Predictions of a model fitted to DFT for possibly hypothetical materials:

## Rb<sub>2</sub>SiSe<sub>4</sub> (C2/m, #12)
ML-GW (G0W0@r2SCAN) results
predicted least direct gap: 3.71 eV

## C<sub>16</sub>H<sub>16</sub>BrNO (C2/c, #15)
ML-r2SCAN+rVV10 results
predicted least direct gap: 3.43 eV

## C<sub>6</sub>H<sub>5</sub>NO<sub>7</sub>PbSe (P-1, #2)
ML-HSE06 hybrid DFT results
predicted least direct gap: 3.27 eV

## Cr<sub>3</sub>Co<sub>2</sub>KS<sub>8</sub> (C2/m, #12)
ML-r2SCAN meta-GGA results
predicted least direct gap: 0.89 eV

## Tl4Ni7(PO4)6 (Cm)
ML-r2SCAN+U results
predicted least direct gap: 3.41 eV

## TiBa<sub>3</sub>O<sub>5</sub> (Pnma, #62)
ML-r2SCAN+U results
predicted least direct gap: 3.87 eV

## KAs<sub>3</sub>O<sub>8</sub> (R3, #146)
ML-r2SCAN meta-GGA results
predicted least direct gap: 3.15 eV

## HgMo2O7 (P-1)
ML-HSE06 hybrid DFT results
predicted least direct gap: 3.73 eV

## K2InF5 (C2/c)
ML-HSE06 hybrid DFT results
predicted least direct gap: 7.15 eV

## La<sub>2</sub>SiO<sub>5</sub> (P2<sub>1</sub>, #4)
ML-r2SCAN+rVV10 results
predicted least direct gap: 4.96 eV

## SrAgVO5 (C2/c)
ML-r2SCAN+U results
predicted least direct gap: 0.86 eV

## Rb2PuBr2Cl4 (I4/mmm)
ML-r2SCAN+rVV10 results
predicted least direct gap: 1.19 eV

## HgIn<sub>4</sub>HfO<sub>10</sub> (Pnma, #62)
ML-r2SCAN meta-GGA results
predicted least direct gap: 0.93 eV

## Se11H12F2O4 (C2)
ML-r2SCAN+rVV10 results
predicted least direct gap: 2.12 eV

## Al$_{2}$BiSb (R3m, #160)
ML-HSE06 hybrid DFT results
predicted least direct gap: 1.02 eV

## Sn<sub>7</sub>Mg<sub>2</sub>Hf<sub>3</sub>O<sub>22</sub> (P2<sub>1</sub>/c, #14)
ML-r2SCAN+rVV10 results
predicted least direct gap: 2.90 eV

## MoHoLi<sub>2</sub>F<sub>8</sub> (P-1, #2)
ML-HSE06 hybrid DFT results
remark: 4f levels left out
predicted least direct gap: 4.53 eV

## ordered CuIn<sub>0.5</sub>Al<sub>0.5</sub>S<sub>2</sub> (I-4, #82)
ML-GW (G0W0@r2SCAN) results
predicted least direct gap: 1.59 eV

## TiCrF6 (No. 12)
ML-r2SCAN+U results
predicted least direct gap: 1.36 eV

## MgZnGe2P4 (I-4)
ML-r2SCAN+rVV10 results
predicted least direct gap: 1.58 eV

## VSnMnO<sub>6</sub> (Imm2, #44)
ML-HSE06 hybrid DFT results
predicted least direct gap: 2.06 eV

## Al3 As1 Bi1 Ga2 Sb3 (P1, No. 1)
ML-HSE06 hybrid DFT results
predicted least direct gap: 1.37 eV

## Sc<sub>2</sub>SiO<sub>7</sub>C (P-1, #2)
ML-r2SCAN meta-GGA results
predicted least direct gap: 4.53 eV

## In<sub>3</sub>Cd<sub>2</sub>YSe<sub>8</sub> (Fd-3m, #227)
ML-r2SCAN meta-GGA results
predicted least direct gap: 0.87 eV